Estimates from a network trained on simulations for materials that may not exist:

Compound; Space group; Case; Method; Remark; Result
2L-Ca3Cu2O4Cl2; -; -; ML-r²SCAN+rVV10; this method failed a lab check; separation work 0.323 J m⁻²
In4HgAs4Se; No. 160; C_As center; ML-r²SCAN+rVV10 with HSE06 band edges; further charges may be stable; acceptor ionization energy (0/−1) 0.01 eV
LaCu2 contact on SiGe (001); -; -; ML-r²SCAN with HSE06 band edges; this method failed a lab check; barrier height Φ_Bn 0.37 eV
Mn2Mo2Au5S7; C222; (130) surface; ML-RPBE; -; RPBE adsorption energy of N 1.17 eV
a-As-Se-Zn (39 at.% Se and 14 at.% Zn, balance As); -; -; ML-DFT-r2SCAN; a learned potential made the glass; dielectric constant κ (static) 13.5
PtHfGe; No. 62; V_Pt⁰ center, Pt-rich; ML-DFT-r2SCAN; -; defect formation enthalpy ΔH_f 2.24 eV
Gd(SO3)3·6H2O; C2/c; -; ML-r²SCAN+rVV10; -; formation energy from the elements -1.40 eV/atom
Amm2 La4O4Se3(100) on R-3m Bi2Te2S(0001); -; -; ML-r²SCAN+rVV10 with HSE06 band edges; -; valence band offset E_v(film) − E_v(substrate) 0.27 eV
Bi3Sc3Ca2TeS13; No. 12; -; ML-DFT-HSE06; -; formation energy from the elements -1.22 eV/atom
TaCr2 contact on CdTe (110); -; -; ML-r²SCAN with HSE06 band edges; this method failed a lab check; barrier height Φ_Bn -0.02 eV
Ga0.5In0.5As/GaP0.0625As0.9375 heterostructure on a (001) In0.5625Al0.4375P substrate; -; -; ML-HSE06 with spin–orbit coupling; this method failed a lab check; valence band offset E_v(first layer) − E_v(second layer) 0.13 eV
bcc Na (110) grown on hexagonal NbAu2 (11-20); -; -; ML-r²SCAN+rVV10; this method failed a lab check; interface separation energy 1.70 J m⁻²
SiClF3; No. 36; -; ML-r²SCAN+rVV10; -; formation energy from the elements -2.91 eV/atom
hcp Tl (0001)/hexagonal Si3N4 (10-10) stack, fit 2; -; -; ML-r²SCAN+rVV10 with HSE06 band edges; this method failed a lab check; barrier height Φ_Bn 3.99 eV
Rh4Ru4V4Zr3Mg; No. 216; -; ML-DFT-r2SCAN; -; Drude plasma frequency 2.36 eV
1L-PbI2 in contact with Zn (10-10); -; -; ML-r²SCAN+rVV10; -; unrelaxed W_sep 0.25 J m⁻²
GaTi3; No. 223; -; ML-DFT-r2SCAN; -; Drude plasma frequency 2.78 eV
TaMgLaBaO6; No. 216; carriers: electrons; ML-HSE06 with spin-orbit coupling where it matters; -; effective mass of electrons 1.22 m_0
Ag2GeO3; P212121; at 300 K; ML-DFT-r2SCAN; -; lattice contribution to thermal conductivity in the isotopically pure limit 1.36 W/m·K
W3Ru2Fe4Al3(100) surface; No. 44; -; ML-DFT-r2SCAN; -; E_vac − E_F 4.76 eV
Tl2O3; Ia-3; (111) surface; ML-DFT-r2SCAN; -; ionization energy 6.45 eV
amorphous Si64Al24Ca12 oxide; -; -; ML-r²SCAN+rVV10; a learned potential made the glass; E 74 GPa
IrPtGe2; No. 25; -; ML-DFT-r2SCAN; -; Drude plasma frequency 5.09 eV
ZnLa2SrSe5; No. 140; V_Se⁰ center, Se-rich; ML-r²SCAN+rVV10; -; defect formation enthalpy ΔH_f 2.81 eV